a-SiO$_{2}$/a-HfO$_{2}$ interface with Pr–Sm oxide interlayer (cation ratio 50:50) by ML-DFT (r2SCAN) (remark: a learned potential made the glass; this method failed a lab check; the HfO2 is largely crystalline) -> threshold shift -0.565 V
amorphous SiO2/HfO2 with an oxide layer of 75% Lu and 25% P by ML-DFT (r2SCAN) (remark: a learned potential made the glass; this method failed a lab check; the HfO2 is largely crystalline) -> threshold shift -0.247 V
a-SiO$_{2}$/a-HfO$_{2}$ interface with Ce–Ac oxide interlayer (cation ratio 75:25) by ML-DFT (r2SCAN) (remark: a learned potential made the glass; this method failed a lab check; the HfO2 is largely crystalline) -> threshold shift -0.512 V
a-SiO$_{2}$/a-HfO$_{2}$ interface with Tl–Ca oxide interlayer (cation ratio 75:25) by ML-DFT (r2SCAN) (remark: a learned potential made the glass; this method failed a lab check; the HfO2 is largely crystalline) -> threshold shift -1.110 V